Estimated by a model fitted to DFT

When a film of Cu3Au-type VIr₃ (110) on cubic GaN (110) is calculated with ML-r²SCAN+rVV10 (remark: this method failed a lab check: work of separation), the W_sep is 2.86 J/m². When the CuZn (110)–O-terminated PdCoO₂ (0001) interface is calculated with ML-r²SCAN+rVV10 (remark: this method has passed no lab check, and failed one on pairs that react), the W_sep is 3 J/m². We ran ML-r²SCAN+rVV10 on a film of hexagonal TaB₂ (0001) on cubic LuS (100) and found that its W_sep is 3.15 J/m². When a film of hexagonal Re (101̄1) on body-centered cubic Mo (110) is calculated with ML-r²SCAN+rVV10, the W_sep is 5.91 J/m².